Machine-learning estimates, not calculations

a diyttrium carbide (10-14)/titanium dioxide (100) (P42/mnm) stack was studied in estimated r2SCAN+rVV10 (remark: this method failed a lab check: work of separation), where its separation work equals 1.88 J m⁻².
a gold(111)/AuZn(111) stack was studied in estimated r2SCAN+rVV10, where its separation work equals 2.16 J m⁻².
Within estimated r2SCAN+rVV10, Pnma MoGe2(001) on Im-3m Na(110) is found to have a separation work of 1.59 J m⁻².
a cobalt monoboride (210)/lanthanum tristannide (110) stack was studied in estimated r2SCAN+rVV10, where its separation work equals 2.27 J m⁻².
a zirconium tritelluride (001)/YZn(110) stack was studied in estimated r2SCAN+rVV10, where its separation work equals 1.53 J m⁻².
Within estimated r2SCAN+rVV10, F-43m AlAs(100) on Pnma SrHfO3(010) is found to have a separation work of 1.87 J m⁻².
Within estimated r2SCAN+rVV10, a barium zirconate (100)/silicon(110) stack is found to have a separation work of 1.14 J m⁻².
Within estimated r2SCAN+rVV10, a ruthenium aluminide (111)/Hf3Si2(110) stack is found to have a separation work of 5.63 J m⁻².
a cadmium germanium arsenide (100)/monoclinic alumina(100) stack was studied in estimated r2SCAN+rVV10, where its separation work equals 0.27 J m⁻².
Within estimated r2SCAN+rVV10, P63/mmc Ti3SiC2(0001) on Pm-3m VRh3(110) is found to have a separation work of 5.41 J m⁻².
I41/amd Mo2N(001) on Fm-3m CaS(100) was studied in estimated r2SCAN+rVV10 (remark: this method failed a lab check: work of separation), where its separation work equals 0.98 J m⁻².
a tantalum monoboride (010)/Na3OCl(110) stack was studied in estimated r2SCAN+rVV10 (remark: this method failed a lab check: work of separation), where its separation work equals 0.87 J m⁻².
Cmc21 Sr2Nb2O7(010) on P-3m1 SrMg2Sb2(0001) was studied in estimated r2SCAN+rVV10, where its separation work equals 0.96 J m⁻².
Within estimated r2SCAN+rVV10, a tantalum hemicarbide (0001)/calcium titanate (100) stack (remark: this method failed a lab check: work of separation) is found to have a separation work of 2.59 J m⁻².
Within estimated r2SCAN+rVV10, P212121 BaGeO3(001) on P42/m La2Pd2O5(110) is found to have a separation work of 1.07 J m⁻².
Within estimated r2SCAN+rVV10, a nickel monoboride (010)/actinium dihydride (111) stack is found to have a separation work of 2 J m⁻².